gallium-zinc-selenium glass (42 at.% Ga, 22 at.% Zn and 36 at.% Se) by ML-r2SCAN+rVV10 (remark: a learned potential made the glass) → energy of formation ΔE_f -0.40 eV per atom
ZnAl2GeN4 in I-42m, Cu-on-Ge substitution (CuGe) by an ML model of the study of a defect (r2SCAN, against HSE06's band edges) (remark: further charges may be stable) → formation energy of the defect with the Fermi level at mid-gap, under growth conditions that favour it 4.99 eV
Tc5Si3 (technetium silicide) in Pbam by ML-r²SCAN (remark: without LO-TO splitting) → highest Γ-point phonon frequency 445 cm⁻¹
NaCl-type TbN (100)/B1 MgO (100) by ML-r2SCAN+rVV10 (remark: this method failed a lab check) → W_sep 0.70 J m-2
In2AlDyO6 (indium aluminum dysprosium oxide) in R3 by ML-HSE → high-frequency relative permittivity 3.83
Sc2Cu3Ag intermetallic in P4mm by ML-r²SCAN → bulk modulus K 108 GPa
H-phase Ti2AlN (0001)/orthorhombic Si2N2O (110) by ML-r2SCAN+rVV10 (remark: this method failed a lab check) → W_sep 3.14 J m-2
Cs3Ca4Zr2Ge2O13 in P2/m by ML-r2SCAN+rVV10 → formation energy per atom -2.84 eV per atom
solid solution of beryllium in iridium at a temperature of 500 K by ML-r²SCAN → free energy of grain boundary segregation -0.69 eV
La4Zr3TiO12 (lanthanum zirconium titanium oxide) in I4mm, Va(O) migration, ion charge: -2, path: the easiest by ML-HSE06 on a learned potential's paths → barrier height for migration 1.14 eV
Ge16Zr9.3Si8O66.7 glass by ML-r2SCAN with HSE06's shift (remark: a learned potential made the glass; this method failed a lab check) → estimated band gap energy by the Tauc method 5.44 eV
Pr2Mg2Ag3TeNF8 in Immm by ML-r²SCAN (remark: 4f levels left out) → estimated band gap E_g 1.17 eV
BaAg2Pa2S7 (barium silver protactinium sulfide) in I4/mmm by ML-DD-r2SCANH with spin-orbit coupling → estimated band gap E_g 1.28 eV
Ba3EuTi4O12 (barium europium titanium oxide) in I4mm, Va(O) migration, ion charge: -2, path: the easiest by ML-HSE06 on a learned potential's paths → barrier height for migration 0.83 eV
IrSbS3 in P21/c, neutral vacant S site (VS), sulfur-rich environment by ML-HSE06+D3 → defect formation energy 1.95 eV
arsenic-selenium-sulfur glass (5 at.% As, 89 at.% Se and 6 at.% S) by ML-HSE (remark: a learned potential made the glass) → estimated band gap excluding tail states 2.25 eV
TiN(001) on Ca-ended CaTiO3(010) (orthorhombic perovskite structure) by ML-r2SCAN+rVV10 with HSE06 band edges → n-type Schottky barrier height 0.22 eV
CaLa4Pt4 intermetallic in I4/m by ML-r²SCAN → ħω_p 3.16 eV
MnCd4Al8Sn3P16 in I-4m2 by ML-r2SCAN+rVV10 → formation energy per atom -0.42 eV per atom
AgInSnS4 (silver indium tin sulfide) in Imma by ML-G0W0 with spin-orbit coupling → estimated band gap E_g 1.43 eV
UW7Sb16O48 in P1 by ML-r²SCAN → formation energy per atom -1.83 eV per atom
Sr3CaMg8 in R-3 by ML-r²SCAN → estimated band gap E_g 0.00 eV
indium-silver-antimony-selenium glass (19 at.% In, 6 at.% Ag, 19 at.% Sb and 56 at.% Se) by ML-r2SCAN+rVV10 (remark: a learned potential made the glass) → mass per unit volume 5.58 g/cm³
Sn9C8O2 in R-3m by ML-r2SCAN+rVV10 → bulk modulus K 117 GPa